Machine-learning estimates, not calculations

Crystal & Theory & Remark & Interfacial work of separation [J/m²] \\
\hline
Y$_4$C$_5$ (110)/CaZnF$_4$ (112) & surrogate r2SCAN+rVV10 & this method failed a lab check: work of separation & 1.82 \\
Ba$_3$P$_4$ (100)/Li$_2$Te (110) & surrogate r2SCAN+rVV10 & - & 0.68 \\
R-3m Sb(01-15) on Fm-3m Co(100) & surrogate r2SCAN+rVV10 & - & 2.47 \\
Nb$_2$Se (100)/TlCl (110) & surrogate r2SCAN+rVV10 & this method failed a lab check: work of separation & 0.76 \\